Estimated by a model fitted to DFT

At the ML-r2SCAN+rVV10 level, P-421c Pd4S(100) on Fm-3m NiSi2(110) shows a work of interfacial separation of 3.53 J/m2.

At the ML-r2SCAN+rVV10 level, γ-Ni(110)/tetragonal Nb5Se4(100) shows a work of interfacial separation of 1.78 J/m2.

At the ML-r2SCAN+rVV10 level, LaScO3(010) covered by Ca(001) (remark: this method failed a lab check: a work of adhesion's change between two substrates) shows a work of separation (WoS) of 1.72 J/m2.

According to ML-r2SCAN+rVV10, monoclinic InTaO4(110)/orthorhombic NaAlF4(010) has a work of interfacial separation of 0.96 J/m2.

According to ML-r2SCAN+rVV10, tetragonal Pd4S(110)/trigonal MgI2(0001) (remark: this method failed a lab check: work of separation) has a work of interfacial separation of 0.64 J/m2.

At the ML-r2SCAN+rVV10 level, orthorhombic SrSi6N8(110)/orthorhombic ScAlN2(100) [wurtzite (11-20)] shows a work of interfacial separation of 2.89 J/m2.

At the ML-r2SCAN+rVV10 level, face-centered cubic Pd(111)/M-GdNbO4(010) (remark: this method failed a lab check: work of separation) shows a work of interfacial separation of 0.86 J/m2.

According to ML-r2SCAN+rVV10, tetragonal Ti5Te4(100)/cubic BaSnO3(110) (remark: this method failed a lab check: work of separation) has a work of interfacial separation of 0.85 J/m2.

At the ML-r2SCAN+rVV10 level, tetragonal FePt(101)/cubic InP(111)B (remark: this method failed a lab check: work of separation) shows a work of interfacial separation of 2.54 J/m2.

According to ML-r2SCAN+rVV10, Fm-3m Ca(111) on P213 PtAl(100) has a work of interfacial separation of 2.38 J/m2.

At the ML-r2SCAN+rVV10 level, Nb(110) on MoSi2(110) (molybdenum disilicide structure) (remark: this method has passed no lab check, and failed one on pairs that react) shows a work of separation (WoS) of 4.43 J/m2.

According to ML-r2SCAN+rVV10, tetragonal MoSi2(001)/tetragonal Y2BiO2(103) has a work of interfacial separation of 1.63 J/m2.

At the ML-r2SCAN+rVV10 level, Ti2N(110) covered by Cr(110) (remark: this method has passed no lab check, and failed one on pairs that react) shows a work of separation (WoS) of 3.26 J/m2.

According to ML-r2SCAN+rVV10, Fd-3m LiGa(100) on Pnma ThSe2(100) (remark: this method failed a lab check: work of separation) has a work of interfacial separation of 0.85 J/m2.

According to ML-r2SCAN+rVV10, cubic Mo3Ge(111)/orthorhombic Y4C5(100) has a work of interfacial separation of 2.35 J/m2.

According to ML-r2SCAN+rVV10, cubic Nb3Ge(110)/tetragonal AlInAs2(100) [zincblende (110)] (remark: this method failed a lab check: work of separation) has a work of interfacial separation of 3.08 J/m2.

At the ML-r2SCAN+rVV10 level, orthorhombic Zr3AlN(001)/cubic KZnF3(100) (remark: this method failed a lab check: work of separation) shows a work of interfacial separation of 1.89 J/m2.

At the ML-r2SCAN+rVV10 level, monoclinic Ni3Sn4(100)/hexagonal Tb(0001) shows a work of interfacial separation of 3.41 J/m2.

At the ML-r2SCAN+rVV10 level, 4H SiC(10-10)/hexagonal BaNiO3(11-20) shows a work of interfacial separation of 2.85 J/m2.

At the ML-r2SCAN+rVV10 level, cubic BaF2(111)/rhombohedral MgPSe3(0001) shows a work of interfacial separation of 0.24 J/m2.

According to ML-r2SCAN+rVV10, Cmcm CaAg(001) on I-42d AgAlS2(101) (remark: this method failed a lab check: work of separation) has a work of interfacial separation of 1.62 J/m2.

At the ML-r2SCAN+rVV10 level, P63mc Ru7B3(0001) on Fm-3m Cu(100) shows a work of interfacial separation of 3.83 J/m2.

At the ML-r2SCAN+rVV10 level, cubic BAs(111)A/trigonal MgAl2C2(0001) shows a work of interfacial separation of 2.1 J/m2.

At the ML-r2SCAN+rVV10 level, hexagonal BaNiO3(10-10)/α-Li2O(111) shows a work of interfacial separation of 0.7 J/m2.

According to ML-r2SCAN+rVV10, tetragonal PdHg(101)/hexagonal MoP(10-10) has a work of interfacial separation of 2.06 J/m2.

According to ML-r2SCAN+rVV10, trigonal Te(10-10)/hexagonal MoSe2(0001) has a work of interfacial separation of 0.29 J/m2.

According to ML-r2SCAN+rVV10, tetragonal Fe2B(001)/cubic SrO(100) (remark: this method failed a lab check: work of separation) has a work of interfacial separation of 2.17 J/m2.

At the ML-r2SCAN+rVV10 level, orthorhombic PtGe(011)/tetragonal SnO2(101) (remark: this method failed a lab check: work of separation) shows a work of interfacial separation of 1.33 J/m2.

At the ML-r2SCAN+rVV10 level, P63/mmc Mg(0001) on Pmmn Ag3Sn(100) shows a work of interfacial separation of 1.51 J/m2.

At the ML-r2SCAN+rVV10 level, rhombohedral Bi(01-12)/orthorhombic ScAlN2(100) [wurtzite (11-20)] (remark: this method failed a lab check: work of separation) shows a work of interfacial separation of 0.78 J/m2.

At the ML-r2SCAN+rVV10 level, Pm-3m TiIr3(111) on Im-3m V(111) shows a work of interfacial separation of 5.36 J/m2.

According to ML-r2SCAN+rVV10, C2/m Gd3BiO3(001) on Fm-3m CdF2(110) has a work of interfacial separation of 1.7 J/m2.